# Estimates from a network trained on simulations for real and hypothetical materials

[ML-r2SCAN] Ni3Ag [Pm-3m, no. 221], neutral Ni vacancy, Ni-rich regime: E_f = 0.9 eV
[ML-r2SCAN] VInGa3Fe2S9 [P1, no. 1], (1-34) facet, from the bulk band edges: ionization potential = 5.5 eV
[ML-r2SCAN] I in W at 900 K: grain-boundary segregation free energy ΔG_seg = -2.3 eV
[ML-r²SCAN+rVV10] Cu2MoCl6 [R-3, no. 148], (11-20) facet: work function = 6.2 eV
[ML-r2SCAN] KZnAsO4 [I-4, no. 82]: estimated energy band gap = 3.9 eV
[ML-HSE06] Ag2ZnSiTe4 [I-4], Te vacancy (remark: further charges may be stable): ε(0/-1) − E_v = 1.0 eV
[ML-r²SCAN with HSE06's shift] glassy SiTeSe (atomic ratio Si:Te:Se = 12:15:73) (remark: a learned potential made the glass; this method failed a lab check): estimated Tauc band gap = 1.2 eV
[ML-r²SCAN+rVV10] glassy SiCOH (atomic ratio Si:C:O:H = 18:18:9:55, ρ = 2.284 g/cm³) (remark: a learned potential made the glass): Young's modulus = 111 GPa